Values estimated by a neural network for real and hypothetical materials (not calculations):

ML-DD-RSH-CAM run on VLa2LiO6 (P-1), Li_La defect (remark: further charges may be stable) finished: acceptor ionization energy (0/-1) = 2.37 eV
ML-hybrid DFT (HSE06) run on amorphous Ge–Sb–Te–Se (13 at.% Ge, 14 at.% Sb, 25 at.% Te and 48 at.% Se) (remark: a learned potential made the glass) finished: predicted bandgap energy with band tails omitted = 1.76 eV